Calculated results with some random noise added

| Compound | Space group | System | Functional | Result |
|---|---|---|---|---|
| GaN | - | Mn$_\text{Ga}$-Al$_\text{Ga}$ pair | approximate HSE | transition level ε(0/1−) measured down from the CBM 1.46 eV |
| o-HfO$_2$ | Pca2$_1$ | V$_\text{O}$-Mg$_\text{Hf}$ pair | approximate HSE | pairing energy (Mg$_\text{Hf}$[2−] + V$_\text{O}$[2+] -> (Mg$_\text{Hf}$-V$_\text{O}$)[0], positive = bound) 1.96 eV |
| BN | F-43m | C on B's site next to a vacancy of B | approximate HSE | pairing energy (E$_F$ at midgap, positive = bound) 2.01 eV |